Estimated by a model fitted to DFT

compound	system	functional	migration barrier [eV]
3C-silicon carbide	carbon-vacancy-assisted migration of carbon-site indium, singly negative	ML-estimated r2SCAN	5.84